- crystalline AgTi electrode on amorphous hafnium oxide: ML-DFT (r2SCAN) (remark: a learned potential made the glass; this method failed a lab check) gate electrode EWF 3.7 eV
- Mg32Si15Sb (Im-3m, no. 229): ML-DFT (r2SCAN) shear modulus 37 GPa
- NbZn3/aluminum arsenide (110) stack: ML-DFT (r2SCAN) interfacial energy γ 1.2 J m-2
- Mg2Ni2Al2O9(10-12) surface (P-3c1, no. 165): ML-r2SCAN+U surface formation energy 1.8 J m-2